Within ML-r2SCAN+U, the (001) surface of YPO4·H2O (C2/c) (from the bulk band edges) is found to have an ionisation energy of 7.43 eV. monolayer Bi2Te3 on Pd(111) was studied in ML-r2SCAN+rVV10 with HSE06 band edges (remark: this method failed a lab check), where its n-type Schottky barrier height equals -0.41 eV. Within ML-r2SCAN with HSE06 band edges, In at the Sn position in Ta2RuPtSn2 (I-42d, tetragonal) (under the most favorable growth conditions for the defect) (remark: further charges may be stable) is found to have a formation energy with the Fermi level at midgap of 0.50 eV. Ba3B2Se6 (C2/m, monoclinic) was studied in ML-hybrid DFT (HSE06), where its estimated bandgap equals 2.45 eV. a ZrRuSi contact on c-BN (001) was studied in ML-r2SCAN with HSE06 band edges (remark: this method failed a lab check), where its n-type Schottky barrier height equals 3.31 eV. Within ML-HSE06 with spin-orbit coupling where it matters, over all directions, TlBa3US6 (R-3c, rhombohedral) (carriers: electrons) is found to have a conduction-band effective mass of 5.5 m0. glassy Ta–Al–Si–O (13 at.% Ta, 13 at.% Al, 7.3 at.% Si and 66.7 at.% O) was studied in ML-DFT (r2SCAN) (remark: a learned potential made the glass), where its ΔEf equals -3.00 eV per atom. Cu3Pt2Mg (P4/mmm, tetragonal) was studied in ML-DFT (r2SCAN), where its bare plasma frequency ωpl equals 6.24 eV. a HfSiS contact to 1L-ZrS2 was studied in ML-r2SCAN+rVV10, where its unrelaxed interfacial cleavage energy equals 0.27 J m-2. amorphous In40Hf37Si23 oxide was studied in ML-r2SCAN with HSE06's shift (remark: a learned potential made the glass; this method failed a lab check), where its estimated Tauc gap equals 3.99 eV. ScMoC (130) (Cmcm, orthorhombic) was studied in ML-r2SCAN+rVV10, where its E_vac − EF equals 3.91 eV. La12Al3SnC2 (Fm-3m, cubic) was studied in ML-DFT (r2SCAN), where its estimated bandgap equals 0.00 eV. Zn5Te4Se (I-4, tetragonal) (temperature: 300) was studied in ML-r2SCAN+rVV10, where its directionally averaged lattice thermal conductivity κl at 300 K for a monoisotopic composition (Peierls–Boltzmann equation, r2SCAN) equals 12.8 W m-1 K-1. Within ML-DFT (r2SCAN), SbInZrSe3 (Fm-3m, cubic) is found to have a formation energy of -0.81 eV per atom. Within ML-r2SCAN+rVV10, a film of Bi (0001) on paratellurite-type TeO2 (101) (remark: this method failed a lab check) is found to have an ideal work of separation of 0.28 J m-2. Within ML-r2SCAN+rVV10, glassy Pb–Te–O (25.5 at.% Pb, 16.3 at.% Te and 58.2 at.% O) (remark: a learned potential made the glass) is found to have a modulus of elasticity in tension of 28.9 GPa. amorphous Al59Zn41 oxide was studied in ML-r2SCAN+rVV10 (remark: a learned potential made the glass), where its modulus of elasticity in tension equals 120 GPa. Within ML-DFT (r2SCAN), Ag4KTiWO3F9 (Pm, monoclinic) is found to have a compression modulus of 43.7 GPa. Ca_i diffusion in monocalcium aluminate (P6_322, hexagonal) (ion charge: 2, path: the easiest) was studied in ML-r2SCAN on a learned potential's paths, where its barrier height for migration equals 1.07 eV. Within ML-hybrid DFT (HSE06), MgCdAt2S (F-43m, cubic) is found to have an estimated bandgap of 2.11 eV. Sr3Ru on amorphous Al2O3 was studied in ML-DFT (r2SCAN) (remark: a learned potential made the glass; this method failed a lab check), where its effective work function equals 3.25 eV. a ScAl3 contact on Si (111), with Al segregation was studied in ML-r2SCAN with HSE06 band edges (remark: this method failed a lab check), where its n-type Schottky barrier height equals 0.48 eV. Bi2Co2O7 (Fd-3m, cubic) was studied in ML-r2SCAN+U, where its bare plasma frequency ωpl equals 1.60 eV. Within ML-DFT (r2SCAN), Li2HfF6 (R-3) (at 300 K) is found to have a phonon thermal conductivity of the isotopically pure crystal of 2.33 W m-1 K-1. Within ML-r2SCAN+rVV10 with HSE06 band edges, Fm-3m RbBr (100) contacted by P6_3/mmc Zn (0001) (remark: this method failed a lab check) is found to have an n-type Schottky barrier height of 2.42 eV. The cobalt–fluorine anti-site defect pair in Co2F (P-3m1, trigonal) (charge: 0) was studied in ML-DFT (r2SCAN), where its formation energy of a close antisite pair equals 2.06 eV. A neutral O vacancy in Zn3In14O24 (Cm) (O-rich) was studied in ML-DFT (r2SCAN), where its formation energy equals 3.49 eV. Cd2NiWO6 (P2_1/c, monoclinic) was studied in ML-hybrid DFT (HSE06), where its estimated bandgap equals 3.65 eV. Within ML-HSE06 on a learned potential's paths, Sr migration by the interstitial mechanism in SrLaInS4 (P21) (charge: 2, path: the easiest) is found to have a barrier height for migration of 0.73 eV. Within ML-DFT (r2SCAN), Mg4Ge4SbN7 (110) (F-43m, cubic) is found to have a specific surface energy of 1.32 J m-2. Within ML-r2SCAN with HSE06 band edges, N at the Te position in BiGaTeO6 (P312, trigonal) (remark: further charges may be stable) is found to have an acceptor ionization energy (0/-) of 0.85 eV. Sc2InC (R3m, rhombohedral) was studied in ML-DFT (r2SCAN), where its electrical resistivity at 300 K equals 25.1 μΩ-cm.